# Properties predicted by machine learning for known or invented materials (not simulated directly)

ML-HSE06 gives hexagonal GaYCO (P6₃mc, #186) a predicted band-gap energy of 2.54 eV. an ML model of a dielectric-dependent hybrid + SOC gives the β-Ga₀.₅Al₁.₅O₃/β-Al₀.₇₅In₀.₅Ga₀.₇₅O₃ heterojunction grown on β-Al₀.₂₅In₀.₂₅Ga₁.₅O₃(001) (remark: this method failed a lab check) a ΔEc (β-Al₀.₇₅In₀.₅Ga₀.₇₅O₃ relative to β-Al₁.₅Ga₀.₅O₃) of -1.10 eV.